Machine-learning estimates, not calculations

- Pm-3m BaMoO3(110) on I4/m Ti5Se4(100): ML-r²SCAN+rVV10 work of separation per unit area 1.2 J/m²